Estimates, from a fitted model

# ML-estimated static dielectric constant ε_s; ML-estimated formation enthalpy [eV/atom]; ML-estimated Debye temperature [K]
Ba2NdNb0.2Pt0.8Ce0.018O6.04, 20.4 -2.7 335
hexagonal GeC (P63mc, hexagonal), 10.1 0.12 738
Sc4In2Cu2Se3S8, 16.0 -1.4 273
Ba2Mg0.99Zn0.01TeO6, 13.3 -2.6 461
Er2OSe2, 17.5 -2.8 252
Ge0.08Si0.92O2, 4.77 -3.0 558
Fe1.0692Mn0.0218Al1.908O4, 10.3 -2.9 687
ZnBi4Pb2Se9, 88 -0.41 168